Estimates for ideal, clean interfaces

film of PtCoO₂(0001) [R3̄m] on BaSnO₃(100) [Pm3̄m]; ML-predicted r²SCAN+rVV10 (remark: this method failed a lab check: work of separation); work of separation per unit area 3.48 J/m²
film of Cu₂SnTe₃(010) [Imm2] on Ta₃B₂(100) [P4/mbm]; ML-predicted r²SCAN+rVV10; work of separation per unit area 2.61 J/m²
film of BaB₂Se₆(001) [Cmce] on NaYS₂(0001) [R3̄m]; ML-predicted r²SCAN+rVV10; work of separation per unit area 0.28 J/m²
film of NbO(100) [Pm3̄m] on WN(0001) [P6̄m2]; ML-predicted r²SCAN+rVV10; work of separation per unit area 5.34 J/m²
film of Mg(101̄0) [P6₃/mmc] on LiPd(0001) [P6̄m2]; ML-predicted r²SCAN+rVV10; work of separation per unit area 2.69 J/m²
film of P₂O₅(100) [Pnma] on Rb₂TeCl₆(100) [Fm3̄m]; ML-predicted r²SCAN+rVV10; work of separation per unit area 0.19 J/m²
film of Ti₅Al₂C₃(0001) [R3̄m] on Mo₂C(010) [Pbcn]; ML-predicted r²SCAN+rVV10; work of separation per unit area 4.68 J/m²
Fm-3m VN(100) on P-6m2 WC(11-20); ML-predicted r²SCAN+rVV10; work of separation per unit area 3.54 J/m²
film of NiSb(101̄1) [P6₃/mmc] on YGa₂(0001) [P6/mmm]; ML-predicted r²SCAN+rVV10; work of separation per unit area 2.97 J/m²
I41/amd In2S3(001) on I-4 Cu2ZnSnS4(100); ML-predicted r²SCAN+rVV10; work of separation per unit area 0.3 J/m²
film of LaMg(100) [Pm3̄m] on TiO₂(101) [I4₁/amd]; ML-predicted r²SCAN+rVV10 (remark: this method failed a lab check: work of separation); work of separation per unit area 2.22 J/m²
film of ScPd₃(110) [Pm3̄m] on Tb₂O₂Te(103) [I4/mmm]; ML-predicted r²SCAN+rVV10 (remark: this method failed a lab check: work of separation); work of separation per unit area 1.77 J/m²
film of SrGa₄(112) [I4/mmm] on TbMg(100) [Pm3̄m]; ML-predicted r²SCAN+rVV10; work of separation per unit area 2.25 J/m²
Fm-3m DyH2(111) on Pm-3m HfRu(110); ML-predicted r²SCAN+rVV10; work of separation per unit area 2.39 J/m²
film of TaAs(001) [I4₁md] on YCu₅(101̄0) [P6/mmm]; ML-predicted r²SCAN+rVV10; work of separation per unit area 2.05 J/m²
film of Ta₂C(101̄0) [P3̄m1] on Mo₃Te₄(101̄1) [R3̄]; ML-predicted r²SCAN+rVV10; work of separation per unit area 2.49 J/m²
film of ZrW₂(111) [Fd3̄m] on YH₂(111) [Fm3̄m]; ML-predicted r²SCAN+rVV10; work of separation per unit area 2.59 J/m²
film of Ti(0001) [P6₃/mmc] on CaGa₄O₇(201̄) [C2/c]; ML-predicted r²SCAN+rVV10 (remark: this method failed a lab check: work of separation); work of separation per unit area 3.78 J/m²
Fd-3m LaNi2(100) on Pca21 ZrO2(100); ML-predicted r²SCAN+rVV10 (remark: this method failed a lab check: work of separation); work of separation per unit area 1.98 J/m²
film of Co₂MnSi(111) [Fm3̄m] on BiI₃(0001) [R3̄]; ML-predicted r²SCAN+rVV10 (remark: this method failed a lab check: work of separation); work of separation per unit area 1.07 J/m²
film of HoAs(100) [Fm3̄m] on Sc₃InN(100) [Pm3̄m]; ML-predicted r²SCAN+rVV10; work of separation per unit area 1.61 J/m²
Cmcm HfGe2(021) on Pm-3m YB6(110); ML-predicted r²SCAN+rVV10; work of separation per unit area 2.13 J/m²
film of Nb₅Si₃(101) [I4/mcm] on Pt₂Ge(112̄1) [P6̄2m]; ML-predicted r²SCAN+rVV10; work of separation per unit area 4.05 J/m²
Re(0001)/CrB-type VB(101) stack; ML-predicted r²SCAN+rVV10 (remark: this method has passed no lab check, and failed one on pairs that react); interface separation energy 4.83 J/m²
film of LiPd(101̄1) [P6̄m2] on Cu₂SnTe₃(121) [Imm2]; ML-predicted r²SCAN+rVV10; work of separation per unit area 1.97 J/m²
TiN(001) on O-ended PdCoO2(0001) (delafossite structure); ML-predicted r²SCAN+rVV10 (remark: this method has passed no lab check, and failed one on pairs that react); interface separation energy 3.63 J/m²
film of Co₂MnGa(111) [Fm3̄m] on Ba₂Nb₅O₉(001) [P4/mmm]; ML-predicted r²SCAN+rVV10; work of separation per unit area 2.12 J/m²
film of Os(0001) [P6₃/mmc] on GeS(100) [Pnma]; ML-predicted r²SCAN+rVV10 (remark: this method failed a lab check: work of separation); work of separation per unit area 1.72 J/m²
film of La₂O₂S(011̄1) [P3̄m1] on BaMg₂Sb₂(101̄1) [P3̄m1]; ML-predicted r²SCAN+rVV10; work of separation per unit area 0.68 J/m²
film of Mo₂GaC(0001) [P6₃/mmc] on FePt(101) [P4/mmm]; ML-predicted r²SCAN+rVV10; work of separation per unit area 4.77 J/m²
K(110)/SnO2-terminated cubic perovskite-type BaSnO₃(001) stack; ML-predicted r²SCAN+rVV10 (remark: this method failed a lab check: a work of adhesion's change between two substrates); interface separation energy 1.71 J/m²
R-3m MgAl2Se4(0001) on Fm-3m RbCl(100); ML-predicted r²SCAN+rVV10; work of separation per unit area 0.19 J/m²